ML estimates for real and hypothetical materials.

triclinic SnAu₂F₈ (space group No. 2), (111) facet; ML-r2SCAN; ionization energy 8.9 eV
a-PHfSrOx (P:Hf:Sr = 45:31:24); ML-r²SCAN with HSE06's shift (remark: a learned potential made the glass; this method failed a lab check); estimated Tauc optical gap 6.4 eV
In0.125Ga0.875As/Al0.5Ga0.5As0.4375Sb0.5625 on InP(001); ML-HSE06 + spin-orbit coupling (remark: this method failed a lab check); CBO (Al₀.₅Ga₀.₅As₀.₄₃₇₅Sb₀.₅₆₂₅ − In₀.₁₂₅Ga₀.₈₇₅As) 0.9 eV
amorphous As17Sb11Si5Te61Se6; ML-r²SCAN+D3 (remark: a learned potential made the glass); estimated Eg excluding tail states 1.0 eV
hexagonal AuCuSb₃ (space group No. 188); an ML model of the bands' velocities (r²SCAN, with PBEsol's spin-orbit correction); r2SCAN plasma frequency 5.7 eV
Tl in the Ta matrix (T = 600 K); ML-r2SCAN; grain-boundary segregation free energy ΔG_seg -0.5 eV
Li2RbAlCl6 (space group Fm-3m); ML-r²SCAN+rVV10; hole eff. mass 2.0 m_0
CaIn2O4 (space group Fd-3m), Cu on Ca's site; ML-DD-RSH-CAM (remark: further charges may be stable); charge-state transition level (+/0) referenced to the VBM 2.0 eV
cubic tetrafluorogermane (space group No. 217), (211) facet; ML-r2SCAN; ionization energy 10.3 eV
monoclinic Ga₄Ca₅SbAs₁₀P (space group No. 14); ML-HSE06; estimated E_gap 1.0 eV
tetragonal AlCo₅Po₂ (space group No. 139); ML-r2SCAN; estimated E_gap 0.0 eV
Ca2ZnWO6 (space group P21/c), O migration by the vacancy mechanism, charge: -2, path: the easiest; ML-HSE06 on a learned potential's paths; diffusion energy barrier 1.1 eV